# Neural-network predictions for real and hypothetical materials (not calculations)

formula & symmetry & system & functional & ionization potential [eV] \\
\hline
ZrAs2S6 & P42/m & (101) surface, from the bulk band edges & ML-r2SCAN meta-GGA & 6.2 \\
Ge$_{16}$H$_{14}$CaN$_{2}$O$_{4}$ (11$\bar{1}$) surface & C2/c, monoclinic & from the bulk band edges & ML-HSE06 hybrid DFT & 5.1 \\
Ti2Fe2SO8 & P1 & (02-3) surface, from the bulk band edges & ML-HSE06 hybrid DFT & 6.1 \\
ZrMoO$_{5}$ (101) surface & C2/c, monoclinic & from the bulk band edges & ML-HSE06 hybrid DFT & 8.7 \\
MnTaO$_{4}$ (100) surface & P2$_{1}$/c, monoclinic & from the bulk band edges & ML-HSE06 hybrid DFT & 7.7 \\
K$_{3}$Mg$_{2}$F$_{7}$ (112) surface & I4/mmm, tetragonal & from the bulk band edges & ML-r2SCAN meta-GGA & 7.5 \\
Na$_{3}$TiSnCF$_{13}$ (110) surface & C2/c, monoclinic & from the bulk band edges & ML-HSE06 hybrid DFT & 9.4 \\
BeHgSi$_{2}$As$_{4}$ (100) surface & I$\bar{4}$, tetragonal & from the bulk band edges & ML-r2SCAN meta-GGA & 5.1 \\
Be$_{4}$P$_{2}$Te (0001) surface & P3m1, trigonal & from the bulk band edges & ML-r2SCAN meta-GGA & 4.5 \\
CsMnBr3 & Pnma & (100) surface, from the bulk band edges & ML-r2SCAN+rVV10 & 6.5 \\
MgZnNi$_{6}$O$_{8}$ (13$\bar{3}$) surface & Cc, monoclinic & from the bulk band edges & ML-HSE06 hybrid DFT & 5.6 \\
K$_{4}$FeSiTe$_{5}$ (010) surface & Cm, monoclinic & from the bulk band edges & ML-r2SCAN meta-GGA & 3.6 \\
La$_{11}$V$_{4}$O$_{26}$ (001) surface & P1, triclinic & from the bulk band edges & ML-HSE06 hybrid DFT & 4.0 \\
Al4N2S3 & Pnnm & (010) surface, from the bulk band edges & ML-HSE06 hybrid DFT & 7.1 \\
InGeO$_{3}$ (0001) surface & P$\bar{3}$1m, trigonal & from the bulk band edges & ML-HSE06 hybrid DFT & 6.5 \\
BaMg5O6 & C2/m & (201) surface, from the bulk band edges & ML-r2SCAN meta-GGA & 4.1 \\